La3Al2GaSb2As4 (P-1, no. 2) by ML-r²SCAN => low-frequency dielectric constant 23.1
GaP (R3m, no. 160), (0001) face by ML-r²SCAN+rVV10 => γ_surf 1.34 J/m^2
TlPaOBr4 (C2/m, no. 12) by ML-r²SCAN+rVV10 => formation energy per atom -1.91 eV/atom
YFeO3 (Pnma, no. 62), gold substitutional on iron (Au_Fe), at the defect's most favorable μ limit by ML-r²SCAN with HSE06 band edges (remark: further charges may be stable) => formation energy (E_F = E_g/2) 2.72 eV
Ba2MgSb2 (Ibam), Mg migration by the interstitial mechanism, charge: 2, path: the easiest by ML-r²SCAN+rVV10 on a learned potential's paths => activation energy for migration 0.69 eV
YRuClO6 (P312, no. 149) by ML-r²SCAN => formation energy per atom -1.50 eV/atom
Ta2Si in contact with InGaAs2 (110) by ML-r²SCAN with HSE06 band edges (remark: this method failed a lab check) => Φ_Bn -0.15 eV
Zr3Ge (100) contact to Ba2PdF6 (100) by ML-r²SCAN+rVV10 with HSE06 band edges (remark: this method failed a lab check) => Φ_Bn 0.93 eV
LaCuZn11 (C2/m) by ML-PBEsol+SOC => ρ(300 K) 16.7 uOhm cm
C2H6O6Zn (P2_1/c, no. 14) by ML-r²SCAN (remark: without LO-TO splitting) => top zone-centre optical mode 3573 cm^-1
WPd8Hg (I4/mmm, no. 139), (213) face by ML-r²SCAN => vacuum work function 4.77 eV
TaOF3 (P2_12_12_1, no. 19), (011) face, from the bulk band edges by ML-HSE06 => ionization potential (IP) 11.35 eV
Sr3Rh4Ge4 (P42/mbc) by ML-r²SCANh => formation energy per atom -0.80 eV/atom
K5WO4N (P21) by ML-HSE06 => estimated energy gap 3.89 eV
KTaO3/NaNbO3 heterojunction, strained to PbSnO3 (001) by an ML model of a dielectric-dependent hybrid+SOC (remark: this method failed a lab check) => band offset CBM(NaNbO3) − CBM(KTaO3) -0.44 eV
TlPuNaCl6 (P312, no. 149) by ML-r²SCAN+U+rVV10 => electron effective mass m* 25.9 mₑ
InAsO4 (Cmmm) by ML-r²SCAN => elastic shear modulus 97 GPa
amorphous 50.3SiO2–15.6Al2O3–29.9MgO–4.2Ta2O5 (mol%) by ML-HSE06 (remark: a learned potential made the glass) => estimated bandgap energy with band tails included 5.41 eV
PuNbO4 (C2/c), (131) surface, from the bulk band edges by ML-r²SCAN+U => ionization potential (IP) 4.74 eV
GeAs2S (R3m), (10-14) surface by ML-r²SCAN+rVV10 => γ_surf 0.42 J/m^2
Mg2HgCdS4 (I-42m, no. 121), Cd/Hg site exchange, charge: 0 by ML-r²SCAN => formation energy of a pair of neighbouring anti-site defects -0.05 eV
Ni3GaAl2 (P4/mmm, no. 123), nickel hopping between interstitial positions, path: the easiest by ML-r²SCAN on a learned potential's paths => activation energy for migration 0.19 eV
Sr2Hf3Cu6Si4S16 (P21), (100) surface, from the bulk band edges by ML-r²SCAN => ionization potential (IP) 4.73 eV
PbSnO3/KNbO3 on CaSnO3(001) by an ML model of a dielectric-dependent hybrid+SOC (remark: this method failed a lab check) => band offset VBM(PbSnO3) − VBM(KNbO3) 0.53 eV
Mo7PdWN7 (Cmcm, no. 63) by ML-r²SCAN => elastic shear modulus 176 GPa
a-In10Ti81S9 by ML-r²SCAN with HSE06's shift (remark: a learned potential made the glass; this method failed a lab check) => estimated optical gap E_opt from Tauc extrapolation 2.82 eV
a-Ge0.64Ca0.36O0.222N0.945 by ML-r²SCAN+rVV10 (remark: a learned potential made the glass) => energy of formation ΔE_f -1.01 eV/atom
AgMgGaSe3 (Cm, no. 8), fluorine substitutional on selenium (F_Se), at the defect's most favorable μ limit by ML-r²SCAN with HSE06 band edges (remark: further charges may be stable) => formation energy (E_F = E_g/2) 1.62 eV
IrV2(As2O7)3 (Cmcm) by ML-r²SCAN => m_h 8.4 mₑ
Cr(110) on ThO2(110) (fluorite structure) by ML-r²SCAN+rVV10 with HSE06 band edges => Φ_Bn 2.03 eV
C5H11NO2S (C2/c, no. 15), at a temperature of 300 K by ML-r²SCAN+U => lattice thermal conductivity without isotope scattering 1.58 W/m·K
Ba2ThSe4 (Pbam, no. 55), (041) face by ML-r²SCAN => ionization potential (IP) 4.62 eV